Provenance: each value below was estimated by a machine-learned model emulating the named method, and none was calculated or measured. Some random noise has been added.

Modelling an extra zinc atom between lattice sites at the junction of V$_{3}$Ge (relaxed from COD 1538974) and SiGe(110) (remark: an idealized interface) with ML-estimated DFT-r2SCAN, one finds that the segregation energy (final minus initial energy as the dopant leaves the semiconductor interior for the best interface site) is -1.7 eV.
In the ML-estimated DFT-r2SCAN description of the Hf_i defect at the interface of Cd on Si(001) (remark: an idealized interface), the energy of segregation (dopant at the optimal interface site minus dopant in the semiconductor) is about -2.1 eV.
The entry for a substitutional carbon atom where amorphous AlO$_{1.29}$N$_{0.14}$ meets Si(001) (remark: an idealized interface; a learned potential made the glass) records the ML-estimated DFT-r2SCAN interface segregation energy (referenced to the dopant inside the semiconductor, negative if the best interface site attracts it) as -0.35 eV.
For the segregation energy of an interstitial oxygen atom at an interface site in the NiSi/SiGe(001) stack (remark: an idealized interface), ML-estimated DFT-r2SCAN yields -2.1 eV.
Within ML-estimated DFT-r2SCAN, the dopant segregation energy (best interface site relative to the semiconductor interior, negative if the interface is preferred) for an extra scandium atom between lattice sites at the plane of contact between PdBi$_{2}$ and SiGe(110) (remark: an idealized interface) comes to -2.8 eV.
[ML-estimated DFT-r2SCAN] The interfacial segregation energy (energy at the preferred interface site, taking the semiconductor interior as zero) for the boron-on-Ge substitution sitting between the Sc$_{5}$Si$_{3}$ film and the Ge(001) surface (remark: an idealized interface) is -0.70 eV.
Using ML-estimated DFT-r2SCAN, we find that the interfacial dopant segregation energy for substitutional boron on the Si site at the interface of TiCu (relaxed from COD 1524654) on Si(001) (remark: an idealized interface) is -1.0 eV.
The ML-estimated DFT-r2SCAN data give the segregation energy for zinc substituting for Si placed at the RhSi (FeSi type)-on-Si(001) interface (remark: an idealized interface) as -1.48 eV.
For germanium at a site normally held by Si where Al meets Si(110) (remark: an idealized interface), the ML-estimated DFT-r2SCAN solute segregation energy (energy with the dopant at its preferred interface site less that with it in the semiconductor) is -0.4 eV.
The ML-estimated DFT-r2SCAN value of the dopant segregation energy for the Ir/Si(111) heterointerface hosting the Se_Si substitutional defect (remark: an idealized interface) is about -1.97 eV.
When interstitial manganese at an interface site in the Al/Ge(001) stack (remark: an idealized interface) is treated with ML-estimated DFT-r2SCAN, the interface segregation energy (lowest-energy interface site minus semiconductor bulk site) is -2.7 eV.
The ML-estimated DFT-r2SCAN data give the interfacial dopant segregation energy for one magnesium atom in place of a host Si atom at the interface that Si(001) forms with amorphous Sc$_{0.9}$Hf$_{0.1}$O$_{1.55}$ (remark: an idealized interface; a learned potential made the glass) as about -1.7 eV.
Applied to a single nitrogen interstitial at the boundary between Si(111) and a film of V$_{3}$Sn (remark: an idealized interface), ML-estimated DFT-r2SCAN gives the segregation energy per atom (most stable interface position minus a position inside the semiconductor) as about -1.2 eV.
The predicted best-site segregation energy (interface minus semiconductor interior) for a substitutional bismuth atom sitting between the Sn (white tin) film and the SiGe(110) surface (remark: an idealized interface), using ML-estimated DFT-r2SCAN, is about -1.95 eV.
Note that the ML-estimated DFT-r2SCAN energy of segregation (dopant at the optimal interface site minus dopant in the semiconductor) for a single magnesium atom replacing Si at the interface of ScNi on Si(001) (remark: an idealized interface) is -4.16 eV.
